Machine-learning estimates, not calculations

{"compound": "Im-3m Na(110) on Fm-3m CdO(100)", "method": "ML-predicted r2SCAN+rVV10", "remark": "this method failed a lab check: work of separation", "work per unit area to separate the interface into two free surfaces [J m-2]": 1.02}
{"compound": "ScPt (110)/ZrMo2 (111) junction", "method": "ML-predicted r2SCAN+rVV10", "work per unit area to separate the interface into two free surfaces [J m-2]": 3.68}